Neural-network predictions for real and hypothetical materials

W<sub>4</sub>Ge<sub>3</sub> (P4/nmm) by ML-r2SCAN meta-GGA => cell volume per atom 16 Å^3/atom
TiW<sub>3</sub>B<sub>4</sub> (Pmm2) by ML-DFT (PBEsol) => cell volume per atom 10.1 Å^3/atom